A fitted model's guesses for possibly hypothetical materials (not simulated directly):

Compound	Space group	System	Theory	Valence band maximum below the vacuum level [eV]
HfWO5	P4/nmm	(001) surface, from the bulk band edges	ML-DFT (r2SCAN)	8.79